# ML estimates for real and hypothetical materials

ML-r2SCAN+U run on Li2NiFeF7 [Imma] finished: elastic constant (C11) = 128 GPa